A fitted model's guesses for known or invented materials (not calculations).

ML-DFT-r2SCAN run on AgAs2 in P2_1/c finished: mean electron mass = 0.216 electron masses
ML-DFT-r2SCAN run on SnGe4O9 in C2 finished: mean electron mass = 1.68 electron masses
ML-r2SCAN+rVV10 run on YAgTeSe in R-3m finished: mean electron mass = 0.67 electron masses
ML-r2SCAN+rVV10 run on Li3Rb2Br5 in C2/m finished: mean electron mass = 0.39 electron masses
ML-HSE06 with spin-orbit coupling where it matters, over all directions run on Ni2ZnO3 in Cmc2_1, carriers: electrons finished: mean electron mass = 0.37 electron masses
ML-DFT-r2SCAN run on Sr2GaInS5 in P21/c finished: mean electron mass = 0.44 electron masses
ML-DFT-r2SCAN run on AsGaSnO4 in I-4 finished: mean electron mass = 0.95 electron masses
ML-DFT-r2SCAN run on Sr4Rh2ZrS9 in P321 finished: mean electron mass = 2.25 electron masses
ML-r2SCAN+U run on Be7Si2O11 in P1 finished: mean electron mass = 0.52 electron masses
ML-r2SCAN+rVV10 run on RbLiSc2O4 in P6_3/mmc finished: mean electron mass = 1.07 electron masses
ML-r2SCAN+U run on CdBO3 in R-3 finished: mean electron mass = 1.09 electron masses
ML-r2SCAN+rVV10 run on Al4SnTe7 in Pmn2_1 finished: mean electron mass = 0.62 electron masses
ML-DFT-r2SCAN run on Rb3Ag3W2O6F6 in R-3 finished: mean electron mass = 2.38 electron masses
ML-DFT-r2SCAN run on Pb3TlPu2O9 in Pc finished: mean electron mass = 12.8 electron masses
ML-r2SCAN+rVV10 run on H25C21S3N3O8 in Pm finished: mean electron mass = 8.9 electron masses
ML-r2SCAN+rVV10 run on SrIn2Se4 in Cmce finished: mean electron mass = 0.28 electron masses
ML-DFT-r2SCAN run on MgSeP4O12 in C2/c finished: mean electron mass = 4.8 electron masses
ML-DFT-r2SCAN run on ZnInSnF8 in P-1 finished: mean electron mass = 0.81 electron masses
ML-r2SCAN+U run on Al2OF3 in Imma finished: mean electron mass = 0.67 electron masses
ML-DFT-r2SCAN run on SmCd9B6RuO21 in P4_1 finished: mean electron mass = 3.4 electron masses
ML-DFT-r2SCAN run on Li9N2Br3 in R-3c finished: mean electron mass = 0.38 electron masses
ML-r2SCAN+U run on ZnBPO in R3m finished: mean electron mass = 0.28 electron masses
ML-r2SCAN+U run on Mg2MnVO4 in I-4m2 finished: mean electron mass = 0.43 electron masses
ML-DFT-r2SCAN run on K2SrMnCuN2O8 in R-3m finished: mean electron mass = 2.48 electron masses